Estimates for ideal, clean interfaces

With ML-estimated r2SCAN+rVV10, we obtain for a hexagonal Ru<sub>7</sub>B<sub>3</sub> (0001)/cubic BeSe (111)A junction (remark: this method failed a lab check: work of separation) a work of separation of 2.67 J/m². Calculations on a rhombohedral Sb (0001)/tetragonal AuI (001) junction with ML-estimated r2SCAN+rVV10 (remark: this method failed a lab check: work of separation) yield a work of separation of 0.21 J/m². Calculations on an orthorhombic Ru<sub>5</sub>Si<sub>3</sub> (100)/rhombohedral NaTmS<sub>2</sub> (0001) junction with ML-estimated r2SCAN+rVV10 (remark: this method failed a lab check: work of separation) yield a work of separation of 1.2 J/m². With ML-estimated r2SCAN+rVV10, we obtain for an orthorhombic Ag<sub>3</sub>Sn (001)/cubic FeRh (100) junction a work of separation of 2.84 J/m². Calculations on R-3m PtTe(0001) on P4/mmm MnIr(101) with ML-estimated r2SCAN+rVV10 yield a work of separation of 1.71 J/m². Calculations on the ZnO (11−20)–K (110) interface with ML-estimated r2SCAN+rVV10 (remark: this method failed a lab check: a work of adhesion's change between two substrates) yield a work of separation of 0.77 J/m². Calculations on an orthorhombic PtGe (001)/PbFCl-type LaSF (001) junction with ML-estimated r2SCAN+rVV10 (remark: this method failed a lab check: work of separation) yield a work of separation of 0.78 J/m². Calculations on a hexagonal MoTe<sub>2</sub> (0001)/cubic ScNiSb (110) junction with ML-estimated r2SCAN+rVV10 yield a work of separation of 0.69 J/m². Calculations on a monoclinic Pt<sub>3</sub>Si (11-1)/tetragonal Hf<sub>2</sub>Si (001) junction with ML-estimated r2SCAN+rVV10 yield a work of separation of 5.05 J/m². With ML-estimated r2SCAN+rVV10, we obtain for a fcc Cu (110)/hexagonal ZrB<sub>2</sub> (11-20) junction a work of separation of 3.8 J/m². With ML-estimated r2SCAN+rVV10, we obtain for F-43m InSb(110) on Pm-3m RbCaF3(100) a work of separation of 0.3 J/m². With ML-estimated r2SCAN+rVV10, we obtain for an orthorhombic VB (010)/rock-salt InTe (100) junction a work of separation of 2.34 J/m². With ML-estimated r2SCAN+rVV10, we obtain for P6422 TaSi2(10-10) on Pm-3m ThRh3(110) a work of separation of 5.26 J/m². With ML-estimated r2SCAN+rVV10, we obtain for a cubic BaMoO<sub>3</sub> (110)/perovskite YScO<sub>3</sub> (001) junction (remark: this method failed a lab check: work of separation) a work of separation of 2.87 J/m². With ML-estimated r2SCAN+rVV10, we obtain for a tetragonal Ta<sub>2</sub>Ni (211)/SiO<sub>2</sub> (110) (I-42d) junction (remark: this method failed a lab check: work of separation) a work of separation of 2.94 J/m². With ML-estimated r2SCAN+rVV10, we obtain for a loellingite FeAs<sub>2</sub> (010)/trigonal BaZnO<sub>2</sub> (0001) junction a work of separation of 0.94 J/m². Calculations on a cubic MgAu (111)/orthorhombic NbB (010) junction with ML-estimated r2SCAN+rVV10 yield a work of separation of 3 J/m². With ML-estimated r2SCAN+rVV10, we obtain for a rock-salt TbN (100)/monoclinic MgWO<sub>4</sub> (110) junction a work of separation of 1.3 J/m². Calculations on a bcc V (110)/cubic Mo<sub>3</sub>Ga (110) junction with ML-estimated r2SCAN+rVV10 yield a work of separation of 5.39 J/m². With ML-estimated r2SCAN+rVV10, we obtain for Cmcm SrSn(111) on P63/mmc Zr(10-10) a work of separation of 1.91 J/m². With ML-estimated r2SCAN+rVV10, we obtain for Pm-3m NbIr3(100) on Pm-3m Ba3SnO(110) a work of separation of 2.18 J/m². Calculations on a tetragonal Cr<sub>5</sub>B<sub>3</sub> (001)/tetragonal LaCuOS (001) junction with ML-estimated r2SCAN+rVV10 (remark: this method failed a lab check: work of separation) yield a work of separation of 3.51 J/m². Calculations on Pm-3m ThRh3(100) on P4/mmm FePt(001) with ML-estimated r2SCAN+rVV10 yield a work of separation of 4.95 J/m². With ML-estimated r2SCAN+rVV10, we obtain for a cubic Ir (111)/tetragonal SrS<sub>2</sub> (100) junction (remark: this method failed a lab check: work of separation) a work of separation of 2.21 J/m².